# Output of a DFT surrogate for possibly hypothetical materials (not first-principles results)

[ML-r2SCAN+rVV10] Cu(001) on Ta3N5(011) (pseudobrookite structure) (remark: this method failed a lab check): work of separation = 1.56 J/m²
[ML-r2SCAN+rVV10] Na(110) bonded to Hf-terminated SrHfO3(101) (remark: this method failed a lab check): work of separation = 0.80 J/m²
[ML-r2SCAN+rVV10] Sb(0001) bonded to Ta3N5(110) (remark: this method failed a lab check): work of separation = 0.48 J/m²
[ML-r2SCAN+rVV10] Sb(0001) bonded to PdCoO2(01−11) (remark: this method failed a lab check): work of separation = 1.11 J/m²
[ML-r2SCAN+rVV10] Pt(001) bonded to Ta-terminated tungsten carbide-type TaN(0001) (remark: this method failed a lab check): work of separation = 6.49 J/m²
[ML-r2SCAN+rVV10] Tl(0001) bonded to Ta2Si(101) (remark: this method failed a lab check): work of separation = 1.86 J/m²
[ML-r2SCAN+rVV10] Ag(111) bonded to MgTiO3(0001) (remark: this method failed a lab check): work of separation = 0.73 J/m²
[ML-r2SCAN+rVV10] Sn(100) bonded to Sc-terminated ScB2(11−21) (remark: this method failed a lab check): work of separation = 1.75 J/m²
[ML-r2SCAN+rVV10] Rh(001) on Pd2Si(11−21) (Fe2P structure) (remark: this method failed a lab check): work of separation = 4.20 J/m²
[ML-r2SCAN+rVV10] Ir(001) bonded to CaO(001) (remark: this method failed a lab check): work of separation = 1.30 J/m²
[ML-r2SCAN+rVV10] AgMg(110) bonded to LaScO3(010) (remark: this method failed a lab check): work of separation = 1.56 J/m²
[ML-r2SCAN+rVV10] Ag(111) bonded to Mg-terminated KMgF3(001) (remark: this method failed a lab check): work of separation = 0.46 J/m²
[ML-r2SCAN+rVV10] Sn(100) bonded to Pt2Si(101) (remark: this method failed a lab check): work of separation = 1.93 J/m²
[ML-r2SCAN+rVV10] Fe(110) bonded to Mo2N(101) (remark: this method failed a lab check): work of separation = 4.08 J/m²
[ML-r2SCAN+rVV10] Al(001) on Re-ended ReB2(0001) (rhenium diboride structure) (remark: this method failed a lab check): work of separation = 4.27 J/m²
[ML-r2SCAN+rVV10] Li(110) bonded to polar orthorhombic hafnia-type ZrO2(210) (remark: this method failed a lab check): work of separation = 1.46 J/m²
[ML-r2SCAN+rVV10] Os(0001) bonded to NaTaO3(001) (remark: this method failed a lab check): work of separation = 1.28 J/m²
[ML-r2SCAN+rVV10] Cr(110) bonded to β-silicon nitride-type Si3N4(10−10) (remark: this method failed a lab check): work of separation = 3.30 J/m²
[ML-r2SCAN+rVV10] Ca(001) bonded to RuO2(110) (remark: this method failed a lab check): work of separation = 3.78 J/m²
[ML-r2SCAN+rVV10] W(110) on LaAlO3(11−20) (rhombohedral perovskite structure) (remark: this method failed a lab check): work of separation = 1.88 J/m²
[ML-r2SCAN+rVV10] Fe(110) bonded to Ta-terminated tungsten carbide-type TaN(0001) (remark: this method failed a lab check): work of separation = 5.54 J/m²
[ML-r2SCAN+rVV10] CuPd(110) bonded to N-terminated Ta2N(0001) (remark: this method failed a lab check): work of separation = 2.16 J/m²
[ML-r2SCAN+rVV10] Nb(110) bonded to Mg-terminated KMgF3(001) (remark: this method failed a lab check): work of separation = 0.61 J/m²
[ML-r2SCAN+rVV10] Pb(111) bonded to Mo-terminated Mo3Si(001) (remark: this method failed a lab check): work of separation = 2.02 J/m²